# ML estimates for real and hypothetical materials (not simulated directly)

ML-r²SCAN+rVV10 with HSE06 band edges run on ordered GaSb0.75P0.25 (space group P-43m), Si_Ga center, in the growth regime where the defect forms most readily (remark: further charges may be stable) finished: E_f(q = -1, EF = E_VBM) = 2.4 eV